The following values are all machine-learning estimates of the named functional's results, rather than calculations or measurements. Some random noise has been added.

Within the ML-predicted HSE06 approximation, the complex binding energy for neutral pair from neutral constituents (energy released on pairing) for Bi on Ge's site next to S on Ge's site in diamond-cubic Ge (Fd-3m) takes the value 1.1 eV.
Applied to the defect in diamond cubic Si made by adding interstitial aluminum to the dopant-decorated vacancy NV, ML-predicted HSE06 gives the trapping energy (energy released when the neutral cluster binds one more neutral interstitial) as 6.0 eV.
Density functional theory with ML-predicted r2SCAN+rVV10 puts the relaxed work of separation (cost per unit area of detaching the film, with the impurity on the more favourable face) for a film of tantalum(110) on Al-terminated Ti₂AlN(0001) (211 MAX type) with a sheet density of 2.6e14 oxygen atoms per cm² at the interface (remark: this method has passed no lab check, and failed one on pairs that react) at 3.21 J/m2.
The ML-predicted r2SCAN+rVV10 relaxed work of separation (cost per unit area of detaching the film, with the impurity on the more favourable face) for ruthenium(0001) on titanium disilicide (010) (C54 structure) with nitrogen impurities at 8.6e14 cm⁻² where the two meet (remark: this method has passed no lab check, and failed one on pairs that react) is about 3.8 J/m2.
Within the ML-predicted r2SCAN approximation, the dopant segregation energy (best interface site relative to the semiconductor interior, negative if the interface is preferred) for substitutional carbon on the Ge site in the interfacial region of vanadium disilicide/germanium(110) (remark: an idealized interface) takes the value -0.78 eV.
Evaluating the work of separation after relaxation for silver(001) deposited over chromium at a dose of 5.7e14 cm^-2 on W-terminated tungsten carbide (0001) (tungsten carbide type) (remark: this method has passed no lab check, and failed one on pairs that react) with ML-predicted r2SCAN+rVV10 gives 2.8 J/m2.
